Surrogate-model predictions.

Nb₂CoSnO₈ (niobium cobalt tin oxide) (space group #166) by ML-r2SCAN+U (remark: without LO-TO splitting) -> highest zone-center phonon frequency 827 cm-1
amorphous SiTaAlOxNy (Si:Ta:Al = 74:22:4, O:N = 94:6) by an ML model of a learned potential -> density 3.35 g/cm³
InCoGa3 (space group Cmcm) by ML-DFT-r2SCAN -> plasma frequency 3.97 eV
RbAlS₂ (rubidium aluminum sulfide) (space group #166), (101̄1) face, from the bulk band edges by ML-DFT-HSE06 -> ionization energy 5.02 eV